Neither calculated nor measured, every value below is a machine-learned model's estimate of what the named method would find. Some random noise has been added.

If you need the relaxed work of separation (impurity left on the energetically preferred surface) for Cu(111) deposited over N impurities at 1.1e15 cm⁻² on Ti-ended TiB2(0001) (aluminium diboride structure) (remark: this method has passed no lab check, and failed one on pairs that react), ML-r2SCAN+rVV10 gives 2.56 J m-2.
For Nb-ended NbB2(0001) (aluminium diboride structure) coated with Be(0001), with 10.3 atoms/nm² of B at the boundary (remark: not checked against measurements), we find the ML-r2SCAN relaxed work of separation to be about 4.27 J m-2.
If you need the relaxed work of separation (cost per unit area of detaching the film, with the impurity on the more favourable face) for the Pt3Sn(111)/Pd-ended PdCoO2(0001) (delafossite structure) stack with an amount of Al equivalent to 0.92 ML between the layers (remark: not checked against measurements), ML-r2SCAN gives 3.6 J m-2.
Q: What is the ML-r2SCAN+rVV10 relaxed separation energy per unit area for Pd(001) on BaO-ended BaTiO3(001) (cubic perovskite structure) with Ti at 0.90 monolayer coverage between them (remark: this method failed a lab check: a work of adhesion's change between two substrates)? A: about 1.8 J m-2.
System: a film of Cu(111) on NiGe(111) (MnP structure) with 0.40 ML of Zr at the interface (remark: not checked against measurements); functional: ML-r2SCAN; relaxed work of separation (cost per unit area of detaching the film, with the impurity on the more favourable face): 2.50 J m-2.
The ML-r2SCAN data give the relaxed adhesion energy (work per area to split the interface, minimized over which surface keeps the impurity) for an overlayer of Ru(0001) on Zr-ended CaZrO3(010) (orthorhombic perovskite structure) with 5.2e14 atoms/cm² of Mn at the buried interface (remark: not checked against measurements) as 2.0 J m-2.
Checked the ML-r2SCAN+rVV10 separation energy per unit area (after relaxation, impurity kept on the side that minimizes the energy) for the Cu(001)-on-TiSi-ended Ti5Si3(0001) (Mn5Si3 structure) interface carrying B at a coverage of 0.67 ML (remark: this method has passed no lab check, and failed one on pairs that react) and got 3.0 J m-2.
Within ML-r2SCAN, the work of separation for Ta(110) on HfC(001) (rock salt structure) with 4.7e14 atoms/cm² of P where the two meet (remark: not checked against measurements) comes to 1.7 J m-2.
At the ML-r2SCAN+rVV10 level, the relaxed film-substrate work of separation for an interface holding 2.3e14 S atoms per square centimetre between Ni(001) and ZrO2(-111) (baddeleyite structure) (remark: this method failed a lab check: a work of adhesion's change between two substrates) is about 0.9 J m-2.
The relaxed separation energy per unit area for the Cu(111)/B-ended ZrB2(0001) (aluminium diboride structure) boundary decorated with 4.9e14 atoms/cm² of H (remark: not checked against measurements), according to ML-r2SCAN, is 2.12 J m-2.
Question: For the Mo(110)/ScB2(10-11) (aluminium diboride structure) interface with an amount of Si equivalent to 0.42 ML (remark: this method has passed no lab check, and failed one on pairs that react), what is the impurity-modified work of separation in ML-r2SCAN+rVV10? Answer: 2.8 J m-2.
